Machine-learning estimates, not calculations

When a Sc_Si substitution beside an Al_C substitution in 4H-SiC in P63mc is calculated with ML-predicted HSE06, the binding energy at E_F = the valence band's top is 1.9 eV.